Estimates, from a fitted model

For each compound: ML-estimated E_g [electron-volts]; ML-estimated heat of formation [eV/at.]; ML-estimated volume modulus [GPa]; ML-estimated characteristic Debye temperature [K]
TlGa0.28Bi0.72Te2 is 0.25 -0.28 31.7 150
Ba0.9Pb0.1FeO2.62 is 1.95 -2.3 117 374
(NH4)2CuCl2I2 is 2.12 -0.50 15.8 195
Li0.9Cu1.1EuSnSe4 is 1.64 -1.1 42.2 206
Eu3HfSe7 is 0.82 -1.8 60 205
Sn0.7Al0.3O2 is 4.24 -2.3 219 615
K2Hg(SnSe3)2 is 1.88 -0.71 18.6 147
TiS2.95Se0.05 is 0.99 -1.2 48.6 334